Estimates, from a fitted model

Columns: ML-estimated elastic constant C13 [GPa]; ML-estimated ΔH_f [eV/atom]
YEuN7C4 (P63mc) is 54 -0.63
Mn1.8Sn2.2 is 30.5 -0.09
Mg₀.₉₉Ca₀.₀₁O₂Li₂ is 42.6 -2.5
LaMgS₄ (I4̄) is 36.7 -1.6
MgCuC₂O₆ is 59 -1.8
Gd₁.₆Sr₀.₄CuO₄ is 92 -2.8
Ca₅Sb₃O₁₂F is 73 -2.7
CrGa₂ (P6/mmm) is 45.9 -0.12